Estimated by a model fitted to DFT

[ML-estimated HSE06] m-HfO2, P_O substitution paired with a Li atom at an interstitial site: binding energy (positive if they attract) (between neutral defects) = 3.61 eV
[estimated HSE06] alpha-Al2O3 (R-3c), C on Al's site next to interstitial Li: defect-pair binding energy for C_Al(-3) + Li_i(+1) → C_Al–Li_i(-2) = 2.75 eV
[ML-predicted HSE06] alpha-quartz SiO2 (P3221), Sn-on-Si substitution paired with the Ga_Si substitutional defect at nearest-neighbour distance (remark: shallow levels aren't counted): transition level above valence band (0/-1) = 1.58 eV
[ML-estimated r2SCAN] 4H-SiC, +2 state of Ni on interstitial sites: migration barrier = 2.27 eV
[ML-estimated HSE06] Si (Fd-3m), vacancy-mediated Re diffusion, diamond-cubic, on Si's site, paired with a vacancy of Si, charge -1: diffusion barrier = 2.13 eV
[ML-estimated HSE06] monoclinic ZrO2 (P21/c), nearest-neighbor pair of a gallium atom occupying an oxygen site and substitutional barium on the zirconium sublattice (remark: shallow levels aren't counted): +1/-1 charge-state transition energy above the VBM = 3.18 eV
[estimated HSE06] wurtzite GaN, interstitial Mn atoms carrying total charge +4: rate-limiting migration barrier = 1.86 eV